Output of a DFT surrogate for real and hypothetical materials (not calculations).

SrCa26F54 [Fm-3m, #225]
functional: ML-r²SCAN + SOC
r2SCAN gap with the coupling: 7.7 eV

KNaAg8Ge3Br16 [I222, #23]
functional: ML-r²SCAN + SOC
r2SCAN gap with the coupling: 1.7 eV

SrBe3Cr2S10 [I4_1/a, #88]
functional: ML-r²SCAN + SOC
r2SCAN gap with the coupling: 0.9 eV

In2PdBrCl3 [Amm2, #38]
functional: ML-r²SCAN + SOC
r2SCAN gap with the coupling: 0.7 eV

Pb2SnSe4 [I-4]
functional: ML-r²SCAN + SOC
r2SCAN gap with the coupling: 1.1 eV

CdZnSi2As4 [I-42m]
functional: ML-r²SCAN + SOC
r2SCAN gap with the coupling: 0.5 eV

Rb2KLuAs2 [Ibam]
functional: ML-r²SCAN + SOC
r2SCAN gap with the coupling: 1.3 eV

Ag5NbSe4Br2 [Amm2, #38]
functional: ML-r²SCAN + SOC
r2SCAN gap with the coupling: 1.1 eV